Rough figures, taken from calculations and perturbed at random

Crystal & Symmetry & System & Method & Remark & Result \\
\hline
alpha-Al2O3 & - & C(O)–N(O) complex & approximate HSE & - & association energy ((C(O)–N(O)) (q = 0) formed from C(O) (q = 0) + N(O) (q = 0), positive = bound) 1.94 eV \\
C & Fd-3m & Mg on C's site next to a vacancy of C & approximate HSE & - & association energy ((Mg(C)–V(C)) (q = 0) formed from Mg(C) (q = 0) + V(C) (q = 0), positive = bound) 9.26 eV \\
beta-Ga2O3 & C2/m & In(Ga)–V(Ga) complex & approximate HSE & In_Ga–v_Ga can rearrange into a lower defect; v_Ga can rearrange into a lower defect & association energy ((In(Ga)–V(Ga)) (q = 0) formed from In(Ga) (q = 0) + V(Ga) (q = 0), positive = bound) 0.51 eV \\
monoclinic HfO2 & P21/c & Ti on Hf's site next to interstitial O & approximate HSE & - & association energy ((Ti(Hf)–O(i)) (q = -4) formed from Ti(Hf) (q = -2) + O(i) (q = -2), positive = bound) -0.43 eV \\
zinc-blende GaAs & F-43m & C on As's site next to interstitial H & approximate HSE & - & association energy (neutral pair from neutral constituents, positive = bound) 2.8 eV \\
4H-SiC & P63mc & P on Si's site next to vanadium (V, which isn't a vacancy) on Si's site & approximate HSE & - & association energy (Fermi level in the middle of the gap, positive = bound) 0.13 eV \\
C-type Y2O3 & - & Si(Y)–V(O) complex & approximate HSE & - & association energy ((Si(Y)–V(O)) (q = +1) formed from Si(Y) (q = +1) + V(O) (q = 0), positive = bound) 0.8 eV \\
c-Si & - & Pd(Si)–H(i) complex & approximate HSE & - & association energy (Fermi level at the conduction band minimum, positive = bound) 1.21 eV \\
α-quartz SiO2 & P3221 & Al(Si)–F(i) complex & approximate HSE & Al_Si–F_i can rearrange into a lower defect; F_i can rearrange into a lower defect & association energy ((Al(Si)–F(i)) (q = -1) formed from Al(Si) (q = -1) + F(i) (q = 0), positive = bound) 0.67 eV \\
monoclinic ZrO2 & - & N(O)–H(i) complex & approximate HSE & N_O–H_i(+6) may not be converged & association energy ((N(O)–H(i)) (q = +6) formed from N(O) (q = +5) + H(i) (q = +1), positive = bound) -1.36 eV \\
InGaZnO4 & P2/m & V(Ga)–V(O) complex, ordered alloy & approximate HSE & the host may rearrange around v_Ga(0); v_Ga can rearrange into a lower defect & association energy (neutral pair from neutral constituents, positive = bound) 4.28 eV \\
HfZrO4 & Pc & C(O)–Ga(Hf) complex, ordered alloy & approximate HSE & the host may rearrange around C_O–Ga_Hf(+5); C_O–Ga_Hf(+5) may not be converged; the host may rearrange around C_O(+6); C_O(+6) may not be converged & association energy ((C(O)–Ga(Hf)) (q = +5) formed from C(O) (q = +6) + Ga(Hf) (q = -1), positive = bound) 3.02 eV \\